Neither calculated nor measured, every value below is a machine-learned model's estimate of what the named method would find. Some random noise has been added.

As for the Be-P pair (Be_Si–P_O) in quartz (O2Si) (P3221, trigonal), the binding energy (positive if they attract) (between neutral defects) with surrogate HSE06 comes out at 4.6 eV.
Entry for a vacancy of O next to interstitial Fe in rutile GeO2 (P42/mnm): surrogate HSE06 pairing energy for neutral pair from neutral constituents (isolated defects minus complex) = 1.81 eV.
For the Mn-Br pair (Mn_{i}–Br_{O}) in A-La2O3, the surrogate HSE06 binding energy (positive if they attract) (between neutral defects) is about -0.6 eV.
When an added tantalum atom on top of the layer adjacent to nickel on the Te sublattice in 1L MoTe2 is treated with surrogate HSE06, the defect binding energy (pair and separate parts all uncharged, positive means bound) is about 1.2 eV.
[surrogate HSE06] The association energy (neutral pair from neutral constituents, positive = bound) for S on Se's site next to interstitial Au in zinc-blende ZnSe (F-43m) is 0.4 eV.
For interstitial Sc next to interstitial W in zinc-blende InP (F-43m), the binding energy (neutral pair from neutral constituents, positive means attraction) expected from surrogate HSE06 is 0.6 eV.
Estimated pairing energy (neutral pair from neutral constituents, > 0 is attractive) for a bismuth–manganese defect pair (Bi_Te–Mn_i) in zinc blende ZnTe (surrogate HSE06): 1.95 eV.
The binding energy for neutral defects (positive = bound) that surrogate HSE06 assigns to a pair made of the Mo self-interstitial and Ru at an interstitial site (Mo(i)–Ru(i)) in molybdenite (MoS2) (P63/mmc, No. 194) is 1.08 eV.
If you need the binding energy (separated minus paired, all defects neutral) for one molybdenum atom adsorbed on the sheet adjacent to a single calcium atom replacing Te in 1L MoTe2, surrogate HSE06 gives 1.0 eV.
The surrogate HSE06 functional places the pair binding energy (energy released on pairing) for neutral pair from neutral constituents for Br on O's site next to interstitial Mo in tetragonal SrTiO3 (I4/mcm) at 0.0 eV.
Surrogate HSE06 pair binding energy (> 0 is attractive) for neutral pair from neutral constituents for a vacancy of Ti next to interstitial Ru in rutile TiO2 (P42/mnm): 6.95 eV.
Surrogate HSE06 predicts the binding energy of the complex (positive if bound) for neutral pair from neutral constituents for the Sb–vacancy complex (Sb_Ga–V_P) in gallium phosphide to be 2.43 eV.
Surrogate HSE06 predicts the association energy (energy cost of separating the pair) for neutral pair from neutral constituents for a Ni_Ga-V_N pair in GaN (gallium mononitride) to be 1.6 eV.
What does surrogate HSE06 give for the complex binding energy (neutral defects, energy cost of separating the pair) of antimony replacing arsenic complexed with hafnium replacing boron (Sb_As–Hf_B) in cubic BAs (F-43m, no. 216)? about 1.1 eV.
